Estimates, from a fitted model

# ML-estimated C11 [GPa]; ML-estimated bulk modulus K [GPa]; ML-estimated formation enthalpy per atom [eV/atom]; ML-estimated linear coefficient of thermal expansion [10⁻⁶/K]; ML-estimated Debye temperature [kelvin]
HgH (mercury hydride) = 41 20.7 0.18 35.2 113
YbRuAsO = 240 125 -1.8 11.5 270
Nb₀.₇₅Mn₀.₂₅ intermetallic = 290 196 -0.05 8.0 348
Ca₃Al₂Sn₃O₁₂ (calcium aluminum tin oxide) = 270 156 -2.8 7.5 572
MoNbCu intermetallic = 320 203 -0.03 8.3 368
Y₄SeCo = 90 61 -0.75 12.7 250
In₅N₆ (indium nitride) = 220 133 0.01 4.8 385
CaIF = 66 24.4 -3.0 25.1 207
Ta₃Sb₆.₆Te₀.₄ = 210 110 -0.25 9.4 295
Mn₃InAgTeO₈ = 200 138 -1.6 8.9 393
W0.68Re0.32 = 549 350 0.01 5.8 373
Ca₀.₀₈₁Mg₀.₀₆₉Al₁.₉Fe₂.₉₂₅Cu₁.₂Si₃O₁₀.₈ = 260 164 -2.5 5.8 620
KTa₀.₉₆Nb₀.₀₄O₃ (potassium tantalum niobium oxide) = 410 184 -2.9 7.3 498
Cd₀.₉₈₉₄Ge₀.₆₅₂₃Bi₀.₀₂₂₂Se₀.₃₃₆₁ = 78 51 -0.16 13.5 199
Ta₁₀MnRu₂ intermetallic = 360 234 -0.20 7.0 293
Ag₀.₉₇Au₀.₀₃ intermetallic (Fm-3m) = 130 105 0.00 19.0 224
R-3 Be₂CO₄ = 180 95 -2.4 10.6 713
Ga₇S₁₀ (gallium sulfide) (R32) = 56 41.4 -1.0 9.6 299
CCo₂Ge₂Nb = 310 187 -0.32 9.6 401
Cr₀.₁V₀.₉ intermetallic = 260 168 -0.03 8.8 408
CuI₂ (copper iodide) (P4₂/mnm) = 27 18.4 -0.23 22.6 136
Cs₀.₆Rb₀.₄Br (cesium rubidium bromide) = 32 14.6 -2.1 43.7 136
La₂Ge₃As₁₂Ru₅ = 210 124 -0.57 10.8 329
CeSn0.06Si0.94 = 120 71 -0.80 11.9 281